Values estimated by a neural network for possibly hypothetical materials.

[ML-r²SCAN+rVV10] C11H8N3NiS4 in P-1: mean electron mass = 10.3 m_e
[ML-r²SCAN+rVV10] Bi6 Mn1 O10 in R-3m, no. 166: bulk modulus = 61 GPa
[ML-r²SCAN] Ga2AsSb(001) with a Hf5Si3 overlayer: interface energy = 0.42 J/m²
[ML-r²SCAN+rVV10] Ba5 O6 Sr1 in C2/m, no. 12: shear modulus = 41.5 GPa
[ML-r²SCAN] Tc in P63/mmc, no. 194, dilute Sb impurity: heat of solution from its element = 0.38 eV
[an ML model of a dielectric-dependent hybrid + SOC] AgNbO3/SrTiO3 on Ba0.5Pb0.5TiO3(001) (remark: this method failed a lab check): hole barrier from the first layer into the second = 0.48 eV
[ML-r²SCAN+rVV10 with HSE06 band edges] Cmcm InVO4(011)/Fd-3m Ge(110) stack, coincidence cell 3: valence offset (film less substrate) = -3.57 eV
[ML-PBEsol + SOC] Ru2 Th1 in P63/mmc, no. 194: phonon-limited resistivity at 300 K = 103 μΩ cm
[ML-r²SCAN+rVV10] Cmc21 Ag2GeS3(100)/Fm-3m NaBr(100) (remark: this method failed a lab check): work of separation = 0.24 J/m²
[ML-HSE06 + SOC] junction between AlSb and Ga0.875In0.125Sb grown on InAs(110) (remark: this method failed a lab check): electron barrier from the first layer into the second = -0.40 eV
[ML-r²SCAN with HSE06 band edges] As2 Ho1 Li3 in P-3m1, no. 164, missing As atom, growth conditions most conducive to defect formation (remark: further charges may be stable): formation energy with Fermi level in mid gap = 0.32 eV
[ML-r²SCAN+U] Cs3V3O8 in P-3m1: hole mass = 6.6 m_e
[ML-r²SCAN] V3InC in Cmcm, (021) surface: adsorption energy of Cl by r2SCAN = -2.49 eV
[ML-r²SCAN] Au2 Rh3 Y1 in P63/mmc, no. 194: bulk modulus = 168 GPa
[ML-r²SCAN] Ag5 Sc1 Zn6 (1 0 1) in Immm, no. 71: surface energy = 1.11 J/m2
[ML-r²SCAN] Al7 Mg3 Pt4 in C2/m, no. 12: energy of formation = -0.78 eV/atom
[ML-HSE] amorphous SiTiTaON (26.5 at.% Si, 5.1 at.% Ti, 2.4 at.% Ta, 59.4 at.% O and 6.6 at.% N) (remark: a learned potential made the glass): predicted gap with tail states = 3.70 eV
[ML-r²SCAN+rVV10] B1 P5 Si3 in Cm, no. 8: energy of formation = -0.16 eV/atom
[ML-r²SCAN] AlN(000-1) with a ScAs overlayer: interface energy = 2.04 J/m²
[ML-r²SCAN] Pt1 Si1 (1 1 2) in I4/mcm, no. 140: work function = 4.97 eV
[an ML model of a learned potential] amorphous Ga–Ge–Si–Se (5 at.% Ga, 8 at.% Ge, 41 at.% Si and 46 at.% Se): density = 3.62 g/cm³
[ML-r²SCAN+rVV10 with HSE06 band edges] 1L GeS contacted by TaS2 (remark: this method failed a lab check): electron barrier = 2.23 eV
[ML-HSE] MgCoHg3PO8 in C2/c: predicted band gap = 2.48 eV
[ML-r²SCAN with HSE06 band edges] S1 Te2 Zn3 in Cc, no. 9, S-on-Zn antisite defect (remark: further charges may be stable): transition level above valence band (0/-1) = 1.18 eV